| Formula | Space group | Functional | Remark | Predicted VBM–CBM gap [eV] |
|---|---|---|---|---|
| tetragonal AgGa<sub>2</sub>NaS<sub>4</sub> | I-4 | ML-G0W0 with spin-orbit coupling | - | 3.18 |
| triclinic BaCs<sub>3</sub>MoNd<sub>2</sub>Se<sub>7</sub> | P1 | ML-HSE06 | 4f levels left out | 1.68 |
| orthorhombic Ba<sub>2</sub>Ca | Pnma | ML-HSE06 | - | 0.00 |
| monoclinic As<sub>3</sub>ScSe<sub>6</sub> | P2/m | ML-HSE06 with spin-orbit coupling | - | 0.84 |
| hexagonal ScYZr | P-6m2 | ML-HSE06 | - | 0.00 |
| monoclinic CrNa<sub>7</sub>O<sub>4</sub> | P2<sub>1</sub>/m | ML-HSE06 | - | 0.41 |
| monoclinic Cu<sub>2</sub>HfSSe<sub>2</sub> | C2/m | ML-G0W0 with spin-orbit coupling | - | 1.31 |
| rhombohedral EuO<sub>12</sub>Sc<sub>6</sub>Sr<sub>2</sub> | R-3 | ML-HSE06 | - | 1.55 |
| trigonal K<sub>3</sub>O<sub>8</sub>Se<sub>2</sub>Tl | P-3m1 | ML-HSE06 | - | 4.89 |
| trigonal Au<sub>2</sub>Ge<sub>3</sub>Ir<sub>3</sub>S<sub>12</sub>Se | P-3m1 | ML-HSE06 | - | 0.00 |
| triclinic AgBr<sub>6</sub>GeTl<sub>2</sub> | P-1 | ML-HSE06 | - | 0.99 |
| rhombohedral Al<sub>2</sub>Rh<sub>2</sub>SnZn<sub>2</sub> | R-3m | ML-HSE06 | - | 0.00 |
| monoclinic AgBiO<sub>4</sub> | P2/c | ML-HSE06 | - | 1.07 |
| triclinic C<sub>6</sub>H<sub>8</sub>Br<sub>2</sub>ZnN<sub>2</sub> | P-1 | ML-HSE06 | - | 4.18 |
| Sr2Al4Zn3P6 | P2/m | ML-HSE06 | - | 0.92 |
| CoIn2GaO6 | P1 | ML-HSE06 | - | 3.08 |
| monoclinic CF<sub>7</sub>N | C2/m | ML-HSE06 | - | 9.74 |
| rhombohedral BiGd<sub>3</sub>O<sub>14</sub>Pb<sub>4</sub> | R-3m | ML-HSE06 | - | 2.14 |
| Cd3SiP2S2 | P-4m2 | ML-HSE06 | - | 1.90 |
| ThCr2Si2-type As<sub>2</sub>LaPd<sub>2</sub> | - | ML-HSE06 | - | 0.00 |
| cubic Ca<sub>3</sub>Pt<sub>3</sub>SrTe | P2<sub>1</sub>3 | ML-HSE06 | - | 0.43 |
| orthorhombic AlAs<sub>2</sub>K<sub>2</sub>Na | Ibam | ML-GW (G0W0@r2SCAN) | - | 2.52 |
| triclinic CoK<sub>2</sub>Si<sub>3</sub>Te<sub>8</sub> | P1 | ML-HSE06 | - | 1.55 |
| KSr6O16 | P-3m1 | ML-HSE06 | - | 0.19 |